monoclinic CaFe₂Te₁₀Os₂Pb (C2/c, No. 15), (010)-oriented surface, from the bulk band edges | ML-HSE06 | ionization potential (IP): 4.73 eV
monoclinic BaSb₂O₄ (C2, No. 5), (401̄)-oriented surface, from the bulk band edges | ML-HSE06 | ionization potential (IP): 5.80 eV